Values estimated by a neural network for materials that may not exist (not first-principles results).

Calculations on the β-(AlxGa1−x)2O3 (x = 0.625)/β-AlxIn1−xGaO3 (x = 0.5) heterojunction, coherently strained to (−201)-oriented β-AlIn0.25Ga0.75O3 with an ML model of a dielectric-dependent hybrid+SOC (remark: this method failed a lab check) yield a conduction band discontinuity ΔE_c (positive if higher in β-Al0.5In0.5GaO3) of -0.96 eV.
Calculations on a (110)-oriented surface of MnRhO4 (No. 109) with an ML model of the study of adsorption in HSE06+D4 (starting from r2SCAN's structures) yield a H adsorption energy (HSE06+D4) of -2.30 eV.
With ML-r2SCAN+rVV10, we obtain for a (0001)-oriented surface of K2GeTeO6 (No. 146) a specific surface energy of 0.39 J/m2.
Calculations on Bi4(P2Se6)3 (No. 2) with ML-r2SCAN and r2SCAN+rVV10 yield a high-frequency relative permittivity of 9.0.
Calculations on a (31-1)-oriented surface of silver orthomolybdate (No. 9) with ML-r2SCAN meta-GGA yield an E_vac − E_VBM of 6.26 eV.
With ML-r2SCAN meta-GGA, we obtain for a (110)-oriented surface of K2NaGaAs2 (No. 72) an E_ads of OH (r2SCAN) of -0.33 eV.
With ML-r2SCAN0, we obtain for Y3Cu4BiF16 (No. 125) an ε(0) of 10.7.
Calculations on amorphous Al75Si16La9 oxynitride with 50% N with ML-r2SCAN meta-GGA (remark: a learned potential made the glass) yield a total dielectric constant (electronic + ionic) of 11.1.
Calculations on a (110)-oriented surface of ScBi3P2O11 (No. 36) with an ML model of the study of adsorption in HSE06 (starting from r2SCAN's structures) yield a H adsorption energy (HSE06) of 0.47 eV.
Calculations on Sr3SnO (No. 62) with ML-r2SCAN meta-GGA yield a Tr(κ_L)/3 of the isotopically pure material at 300 K (BTE, r2SCAN functional) of 1.95 W m-1 K-1.
Calculations on a Fm-3m Pd(100)/Fm-3m K2S(110) junction with ML-r2SCAN+rVV10 (remark: this method failed a lab check) yield a work of separation of 1.28 J/m2.
With an ML model of the study of adsorption in HSE06+D4 (starting from r2SCAN's structures), we obtain for a (103)-oriented surface of Y2Ni2Ga (No. 71) an adsorption energy E_ads of CO calculated using HSE06 with the D4 dispersion correction of -2.25 eV.